Within ML-r²SCAN+rVV10, P<sub>2</sub>Te<sub>2</sub>S<sub>9</sub> in Cc is found to have a highest longitudinal phonon frequency at gamma of 626 cm-1.

Ba<sub>6</sub>Bi<sub>2</sub>AsP in P2<sub>1</sub>/c (at 300 kelvin) was studied in ML-r2SCAN meta-GGA, where its four phonon percent of heat carrying phonons scattering equals 14.9.

Within ML-r2SCAN meta-GGA, a neutral B vacancy in MgBiO(BO3) in Pnma (B-rich) is found to have a change of net moment of 1.00 μB.

Within ML-r2SCAN meta-GGA, Gd<sub>2</sub>Sn<sub>2</sub>O<sub>7</sub> (gadolinium stannate) in P4<sub>1</sub>2<sub>1</sub>2 is found to have a gap slope with pressure of 33 meV/GPa.

Within ML-r2SCAN meta-GGA, Sr<sub>2</sub>GdTaO<sub>6</sub> (strontium gadolinium tantalate) in I4/m is found to have a vibrational free energy (1000 K) of -287 meV/atom.

Within ML-r²SCAN+rVV10, Y<sub>6</sub>Ta<sub>2</sub>VTe<sub>8</sub>PW<sub>3</sub> in P-1 is found to have a reflectance (dip in reflectance) of 36.1 %.

Within ML-r2SCAN meta-GGA, Li4In2AgAu in Pmma is found to have a formation energy with spin-orbit coupling of -0.42 eV/atom.

Within ML-r2SCAN meta-GGA, Na<sub>3</sub>ThV<sub>2</sub>Se<sub>6</sub> in P6<sub>3</sub>/m is found to have a net moment of 0.272 μB/atom.

Al<sub>4</sub>As<sub>3</sub>P in P-43m was studied in ML-r²SCAN+rVV10 shifted to the HSE06 gap, where its efficiency of an ideal solar cell 0.5 μm thick by direct absorption equals 6.9 %.

Sr<sub>2</sub>Ir<sub>3</sub>FeSi<sub>4</sub> in P-4m2 was studied in ML-r2SCAN meta-GGA, where its resistivity times mean free path along best axis equals 16.8 ×10⁻¹⁶ Ω m².

Within ML-HSE06+SOC, In0.3125Al0.6875As/Ge0.9375Sn0.0625 on Si0.5625Ge0.4375(001) is found to have an estimated second layer's gap of 0.454 eV.

Within ML-r²SCAN+rVV10, Ba<sub>5</sub>Si<sub>3</sub>Ge<sub>2</sub>Bi<sub>10</sub>Rh<sub>5</sub> in C2/m is found to have an estimated band gap with spin-orbit coupling of 0.00 eV.

Sm<sub>3</sub>VIn<sub>9</sub>Cu<sub>2</sub> in P-1 was studied in ML-r2SCAN meta-GGA, where its interband ε2 (5 eV) equals 6.66.

Within ML-r²SCAN+rVV10, Y6PtCl10 in Pm is found to have an electron mass (along c) of 1.12 m_e.

Within ML-r2SCAN meta-GGA, Ba<sub>2</sub>Mg<sub>17</sub> in P6<sub>3</sub>/mmc is found to have a vibrational free energy (200 K) of 6.7 meV/atom.

Within ML-r2SCAN meta-GGA, Cs2AgCu2F7 in I4/mmm is found to have an electron density of states mass of 5.5 m_e.